Approximate values: calculated results with some random noise added.

Question: For Cd in Ag at 550 K, what is the grain boundary segregation free energy in approximate r2SCAN meta-GGA? Answer: about -0.3 eV.
Note on Cu in W at 450 K: grain boundary segregation free energy with approximate r2SCAN meta-GGA is -1.04 eV.
Using approximate r2SCAN meta-GGA, we find that the grain boundary segregation free energy for vanadium solute in Mo at 500 K is 0.17 eV.
For the grain boundary segregation free energy for Cu-doped hcp-Co at 600 K, the approximate r2SCAN meta-GGA value is about 0.21 eV.
Using approximate r2SCAN meta-GGA, we find that the grain boundary segregation free energy for Pt in Cu at 500 K is -0.21 eV.
The grain boundary segregation free energy that approximate r2SCAN meta-GGA assigns to Fe solute in Ni at 600 K is about 0.02 eV.
In the approximate r2SCAN meta-GGA description of Re solute in Al at 550 K, the grain boundary segregation free energy is about -0.4 eV.
The approximate r2SCAN meta-GGA data give the grain boundary segregation free energy for Cu solute in Ta at 800 K as -1.23 eV.
Property: grain boundary segregation free energy; system: N solute in Ta at 600 K; approximate r2SCAN meta-GGA value: -0.58 eV.
If you need the grain boundary segregation free energy for Cu in Ti at 450 K, approximate r2SCAN meta-GGA gives about -0.18 eV.
Based on approximate r2SCAN meta-GGA, the grain boundary segregation free energy for Cu solute in W at 450 K is estimated at -1.25 eV.
We report the approximate r2SCAN meta-GGA grain boundary segregation free energy for Hg-doped hcp-Co at 500 K as -0.6 eV.
